These calculated values have been blurred a little, so none is exact

Compound; Symmetry; System; Theory; Diffusion barrier (in all three dimensions) [eV]
LiTaO3; R3c; interstitial N atoms [-3], rhombohedral; approximate HSE06; 1.13